# Values estimated by a neural network for real and hypothetical materials (not calculations)

KH (P63/mmc), (0001) surface by ML-r2SCAN => ionization potential (IP) 3.41 eV
C6H16I2N2Cu (C2/c) by ML-r²SCAN+rVV10 => hole effective mass 10.4 m_0
La4Co2Ni5 (P2/m) by ML-r2SCAN => incompressibility 74 GPa
Ca12In12Si8Sn3Au (P-6m2) by ML-r2SCAN => plasma frequency 2.60 eV
Ca3Pd8In (R3m) by ML-r2SCAN => plasma frequency 3.38 eV
R3m InGaZnO4(11-20) on P-3m1 HfSe2(0001), fit 2 by ML-r²SCAN+rVV10 (remark: this method failed a lab check) => ideal work of separation (W_sep) 0.39 J/m2
Nb4Cd3Br3O9F3 (Cm) by ML-HSE06 => estimated energy band gap 1.80 eV
AlCd4AuSe3S3 (Cm) by ML-r2SCAN => static dielectric constant ε0 12.1
Ba2Sn3Ge2O11 (P2_12_12_1), H at an interstitial site (H_{i}) by an ML model of the study of a defect (r²SCAN, against HSE06's band edges) (remark: further charges may be stable) => mid-gap defect formation energy in the most favourable chemical-potential limit 0.52 eV
cubic TiIr3(100)/half-Heusler TaRuSb(100) by ML-r²SCAN+rVV10 with HSE06 band edges (remark: this method failed a lab check) => Ec − EF at the interface 0.65 eV
RaLaMgRuO6 (P3) by ML-r²SCAN and PBEsol+U => static dielectric constant ε0 25.6
a-Si0.6Pr0.4O1.8/4H-SiC by ML-r²SCAN with hybrid band edges (remark: a learned potential made the glass; this method failed a lab check; 4f levels left out) => conduction band offset (CBO, barrier for electrons) 1.91 eV
In2Te5 (Cmc21), temperature: 300 by ML-r²SCAN+rVV10 => Tr(κL)/3 of the isotopically pure material at 300 K (BTE, r2SCAN functional) 1.63 W/mK
amorphous SiO2/HfO2 gate stack with 75% Ho–25% Rb oxide dipole layer by ML-r2SCAN (remark: a learned potential made the glass; this method failed a lab check; the HfO2 is largely crystalline) => ΔVth -0.762 V
La2ZrO5 (Cmcm) by ML-r2SCAN (remark: without LO-TO splitting) => highest optical phonon frequency at Γ 673 cm-1
Ba7Ca(O2)8 (I4/mmm), (103) face by ML-r2SCAN => γ_surf 0.56 J/m2
Ba2GaSbAs (C2/m) by ML-r²SCAN+rVV10 => plasma frequency 1.87 eV
VPd2/AlP(001) Schottky contact by ML-r²SCAN with HSE06 band edges (remark: this method failed a lab check) => Ec − EF at the interface 0.79 eV
Ti2CN (R-3m) by ML-HSE06 => estimated energy band gap 0.00 eV
W3Cu on amorphous Al2O3 by ML-r2SCAN (remark: a learned potential made the glass) => unrelaxed work of adhesion 1.94 J/m2
C26H46O4 (P-1) by ML-r2SCAN => optical permittivity ε_opt 2.49
TiN(001)/KTaO3(110) stack by ML-r²SCAN+rVV10 with HSE06 band edges => Ec − EF at the interface -0.65 eV
ScAu6In (Pmm2), (001) face by ML-r2SCAN => γ_surf 0.89 J/m2
tetragonal Pd4S(110)/cubic CeO2(111) interface by ML-r²SCAN+rVV10 (remark: this method failed a lab check) => ideal work of separation (W_sep) 1.58 J/m2